Estimates, from a fitted model

For each compound: ML-estimated volume per atom V₀ [Å³]; ML-estimated formation enthalpy [eV/atom]; ML-estimated tensile modulus [GPa]; ML-estimated thermal conductivity [W m⁻¹ K⁻¹]
MnGeP4O12: 13.04 -2.3 90 2.69
S3PrSb2: 25.1 -1.1 57 1.52
TlSb3Se5: 27.9 -0.28 35 0.64
monoclinic Mg4BiB3O10 (Cm): 10.49 -2.7 140 2.82
Na5Ti4MnF23: 13.98 -3.4 52 1.73
CCa9N10OP2: 14.55 -1.4 100 3.13
H10WC2S4O2: 12.39 -0.46 17 1.94
Ba3Ta2Zn0.86Cd0.14O9: 13.83 -3.1 180 2.28